Approximate values from a learned model for real and hypothetical materials (not simulated directly).

Q: What does ML-HSE give for Li3Sc6Ta9Sb2O36 [P-1, #2]?
A: The predicted minimum direct energy gap is 4.01 eV.

Task: estimate the ML-r²SCAN+D4 result for Nb3Sb2Te5P4S10 [R3m, #160].
Answer: predicted minimum direct energy gap 0.56 eV

Q: What does ML-r²SCAN+rVV10 give for C12H26Cl2Br2O2 [P-1, #2]?
A: The predicted minimum direct energy gap is 5.25 eV.

Q: What does ML-HSEsol give for In3AsSe3 [Cm, #8]?
A: The predicted minimum direct energy gap is 0.88 eV.

Q: What does ML-HSE give for LuZn3GaO6 [R3m]?
A: The predicted minimum direct energy gap is 3.26 eV.

Task: estimate the ML-r²SCAN+rVV10 result for Rb2Tl3H6I5O4 [P2_1, #4].
Answer: predicted minimum direct energy gap 2.81 eV

Q: What does ML-r²SCAN+rVV10 give for KLi2LaBr6 [R3, #146]?
A: The predicted minimum direct energy gap is 4.32 eV.

Task: estimate the ML-r²SCAN+U result for Y3Co4BiB8S24 [I-4m2, #119].
Answer: predicted minimum direct energy gap 0.94 eV

Q: What does ML-HSE give for La2SnSe4 [R-3m, #166]?
A: The predicted minimum direct energy gap is 1.94 eV.

Task: estimate the ML-HSE result for Cs2PbBr4Cl2 [I4/mmm, #139].
Answer: predicted minimum direct energy gap 1.59 eV

Task: estimate the ML-HSEsol result for Mg2HgO2I2 [C2/m].
Answer: predicted minimum direct energy gap 3.28 eV

Q: What does ML-HSE give for In3Ge6N11 [P4bm, #100]?
A: The predicted minimum direct energy gap is 2.63 eV.